{"compound": "amorphous Si82Ta18 oxynitride with 27% N", "method": "ML-r2SCAN", "remark": "a learned potential made the glass", "predicted bandgap with tail states [eV]": 2.48}
{"compound": "interface between a-GeZnO3 and 4H-SiC", "method": "ML-r2SCAN with hybrid band edges", "remark": "a learned potential made the glass; this method failed a lab check", "conduction-band offset (insulator minus the semiconductor) [eV]": -0.76}
{"compound": "Ca12Bi4N3S", "space_group": "Im-3m, cubic", "method": "ML-r2SCAN, quasi-harmonic to first order", "mean linear thermal expansion coefficient at 300 K from r2SCAN [ppm/°C]": 15.6}
{"compound": "Au(001) on top of Al-terminated Ti2AlC(0001)", "method": "ML-r2SCAN+rVV10", "remark": "this method failed a lab check", "interface separation energy [J/m²]": 3.21}
{"compound": "glassy As8S5Sb54Te33", "method": "ML-r2SCAN+rVV10", "remark": "a learned potential made the glass", "mass density (ρ) [g/cm³]": 5.84}
{"compound": "bilayer of Cr2Se3", "method": "ML-r2SCAN+rVV10", "remark": "this method failed a lab check", "separation energy per unit area [J/m²]": 0.344}
{"compound": "Cr", "space_group": "Pm-3n, cubic", "system": "dilute La impurity", "method": "ML-r2SCAN", "enthalpy of solution from the pure element [eV]": 5.32}
{"compound": "SrAu4ZnAl2", "space_group": "R-3m", "system": "(10-110) surface", "method": "ML-r2SCAN+rVV10", "surface energy per unit area [J/m²]": 1.07}
{"compound": "Y2GeTe4", "space_group": "C2/m", "system": "temperature: 300", "method": "ML-r2SCAN", "isotope-pure κph at T = 300 K, averaged over directions (BTE, r2SCAN) [W m⁻¹ K⁻¹]": 0.77}
{"compound": "YPt9In2", "space_group": "P4/mmm, tetragonal", "method": "ML-r2SCAN", "predicted bandgap energy [eV]": 0.00}
{"compound": "HgCdBr4", "space_group": "I-4, tetragonal", "method": "ML-r2SCAN", "shear modulus G [GPa]": 3.73}
{"compound": "Mg3ZnON2", "space_group": "P4/mmm, tetragonal", "method": "ML-r2SCAN", "bulk modulus B0 [GPa]": 145}